Surrogate-model predictions

formula; system; functional; pair binding energy (Fermi level at the conduction band minimum, > 0 is attractive) [eV]
ferroelectric orthorhombic HfO2; La-In pair (La_Hf–In_Hf); ML-predicted HSE06; -0.09